ML estimates for possibly hypothetical materials (not first-principles results).

Crystal  Functional  Remark  Result
film of tetragonal HgCdTe2(100) [zincblende (110)] on magnesium indium oxide (110) (Fd-3m)  ML-r2SCAN+rVV10 with HSE06 band edges  -  valence band offset ΔE_v (positive if lower in MgIn2O4) 2.52 eV
film of cubic strontium chloride (110) on cubic calcium sulfide (100)  ML-r2SCAN+rVV10 with HSE06 band edges  -  valence band offset ΔE_v (positive if lower in CaS) -2.24 eV
Fm-3m RbBr(100) on I41/amd TiO2(112)  ML-r2SCAN+rVV10 with HSE06 band edges  -  valence band offset ΔE_v (positive if lower in TiO2) 1.42 eV
film of cubic ruthenium monosilicide (110) on rhombohedral alumina(01-12)  ML-r2SCAN+rVV10 with HSE06 band edges  -  valence band offset ΔE_v (positive if lower in Al2O3) 4.28 eV
film of orthorhombic La3TaO7(110) on cubic gallium arsenide (100), coincidence cell 4  ML-r2SCAN+rVV10 with HSE06 band edges  -  valence band offset ΔE_v (positive if lower in GaAs) -2.88 eV
film of orthorhombic calcium orthostannate (010) on cubic strontium titanate (110)  ML-r2SCAN+rVV10 with HSE06 band edges  -  valence band offset ΔE_v (positive if lower in SrTiO3) -0.49 eV
film of gallium selenide (0001) (P63/mmc) on orthorhombic SrN6(011)  ML-r2SCAN+rVV10 with HSE06 band edges  -  valence band offset ΔE_v (positive if lower in SrN6) 1.59 eV
film of tetragonal Ba3In2O6(001) on defect chalcopyrite zinc indium telluride (100)  ML-r2SCAN+rVV10 with HSE06 band edges  -  valence band offset ΔE_v (positive if lower in ZnIn2Te4) 0.12 eV
film of hexagonal praseodymium bromide (10-10) on cubic lead sulfide (111)  ML-r2SCAN+rVV10 with HSE06 band edges  4f levels left out  valence band offset ΔE_v (positive if lower in PbS) -3.53 eV
film of cubic lead selenide (100) on tetragonal barium peroxide (001)  ML-r2SCAN+rVV10 with HSE06 band edges  -  valence band offset ΔE_v (positive if lower in BaO2) 1.57 eV
film of hexagonal tungsten diselenide (0001) on trigonal ThCu2P2(0001)  ML-r2SCAN+rVV10 with HSE06 band edges  -  valence band offset ΔE_v (positive if lower in ThCu2P2) -0.58 eV
film of cubic platinum diphosphide (100) on cubic indium oxide (100)  ML-r2SCAN+rVV10 with HSE06 band edges  -  valence band offset ΔE_v (positive if lower in In2O3) 2.26 eV
P63/mmc InGaO3(10-12) on I41/a CaZnF4(001)  ML-r2SCAN+rVV10 with HSE06 band edges  -  valence band offset ΔE_v (positive if lower in CaZnF4) 1.87 eV
film of chalcopyrite magnesium germanium arsenide (001) on orthorhombic strontium zinc oxide (001)  ML-r2SCAN+rVV10 with HSE06 band edges  -  valence band offset ΔE_v (positive if lower in SrZnO2) 2.51 eV
film of rhombohedral Sr3P2O8(0001) on loellingite iron diarsenide (010)  ML-r2SCAN+rVV10 with HSE06 band edges  -  valence band offset ΔE_v (positive if lower in FeAs2) -0.30 eV
film of tetragonal CuBSe2(110) on rhombohedral KHoS2(10-14)  ML-r2SCAN+rVV10 with HSE06 band edges  4f levels left out  valence band offset ΔE_v (positive if lower in KHoS2) 0.95 eV
film of tetragonal CuBSe2(101) on trigonal lanthanum oxyselenide (0001)  ML-r2SCAN+rVV10 with HSE06 band edges  -  valence band offset ΔE_v (positive if lower in La2O2Se) 0.71 eV
Pbca HfO2(010) on I4/mmm Ca2ZnN2(001)  ML-r2SCAN+rVV10 with HSE06 band edges  -  valence band offset ΔE_v (positive if lower in Ca2ZnN2) -2.83 eV
film of cubic barium magnesium tungstate (111) on hexagonal tungsten diselenide (0001), coincidence cell 2  ML-r2SCAN+rVV10 with HSE06 band edges  -  valence band offset ΔE_v (positive if lower in WSe2) -0.12 eV
film of trigonal SrMg2As2(10-11) on tetragonal manganese(II) fluoride (110)  ML-r2SCAN+rVV10 with HSE06 band edges  -  valence band offset ΔE_v (positive if lower in MnF2) 2.66 eV
film of rhombohedral calcium cyanamide (01-12) on cubic indium oxide (100)  ML-r2SCAN+rVV10 with HSE06 band edges  -  valence band offset ΔE_v (positive if lower in In2O3) 1.48 eV
film of cubic Sc4C3(100) on cubic tin telluride (110)  ML-r2SCAN+rVV10 with HSE06 band edges  -  valence band offset ΔE_v (positive if lower in SnTe) 0.07 eV
film of tetragonal gold(I) iodide (001) on rhombohedral RbErS2(0001)  ML-r2SCAN+rVV10 with HSE06 band edges  4f levels left out  valence band offset ΔE_v (positive if lower in RbErS2) -1.02 eV
film of tetragonal Cu2ZnSiTe4(001) on tetragonal strontium orthotitanate (001)  ML-r2SCAN+rVV10 with HSE06 band edges  -  valence band offset ΔE_v (positive if lower in Sr2TiO4) 2.04 eV
film of orthorhombic BaAu2P4(001) on monoclinic Cu2SiSe3(010)  ML-r2SCAN+rVV10 with HSE06 band edges  -  valence band offset ΔE_v (positive if lower in Cu2SiSe3) 0.14 eV
film of cubic boron phosphide (111)B on rhombohedral cadmium chloride (0001)  ML-r2SCAN+rVV10 with HSE06 band edges  -  valence band offset ΔE_v (positive if lower in CdCl2) 3.00 eV
I4/mmm SrO2(001) on P-1 HfZrO4(001) [baddeleyite (001)]  ML-r2SCAN+rVV10 with HSE06 band edges  -  valence band offset ΔE_v (positive if lower in HfZrO4) 0.58 eV
film of cubic zirconia(111) on chalcopyrite silver gallium telluride (110), coincidence cell 2  ML-r2SCAN+rVV10 with HSE06 band edges  -  valence band offset ΔE_v (positive if lower in AgGaTe2) -3.08 eV
film of c-BN(100) on palmierite-type strontium orthovanadate (0001)  ML-r2SCAN+rVV10 with HSE06 band edges  -  valence band offset ΔE_v (positive if lower in Sr3V2O8) 3.10 eV
Cmc21 SrBi2Ta2O9(100) on P63/mmc WS2(0001)  ML-r2SCAN+rVV10 with HSE06 band edges  -  valence band offset ΔE_v (positive if lower in WS2) -2.74 eV
film of tetragonal Sr2ZnN2(001) on c-BN(110)  ML-r2SCAN+rVV10 with HSE06 band edges  -  valence band offset ΔE_v (positive if lower in BN) 3.84 eV
film of cubic potassium hexachlorostannate (100) on orthorhombic barium titanate (100)  ML-r2SCAN+rVV10 with HSE06 band edges  -  valence band offset ΔE_v (positive if lower in BaTiO3) -0.49 eV